# Approximate values from a learned model (not simulated directly)

C25H20N2O8 (100) surface (P1), from the bulk band edges
functional: ML-HSE06
ionization potential (IP): 6.03 eV

Cr6C5N (Pmm2), (011) surface
functional: ML-r2SCAN
E_vac − E_F: 4.52 eV

MgO–SiO2–Al2O3–Ta2O5 glass (53.3 mol% MgO, 28.4 mol% SiO2, 13 mol% Al2O3, 5.3 mol% Ta2O5)
functional: ML-r2SCAN
remark: a learned potential made the glass
estimated band gap including tail states: 4.16 eV

MgAg2Al (Fm-3m), Mg_Ag + Ag_Mg antisite pair, charge: 0
functional: ML-r2SCAN
swap energy ΔE_swap for two nearby atoms: 0.62 eV